Machine-learning estimates, not calculations

ML-r²SCAN+rVV10 gives the Sr₄As₂O (001)/ZnSb₂O₆ (100) interface a work of separation of 1.25 J/m². ML-r²SCAN+rVV10 predicts that the LiZn (111)/WS₂ (0001) interface (remark: this method failed a lab check: work of separation) has a work of separation of 0.74 J/m².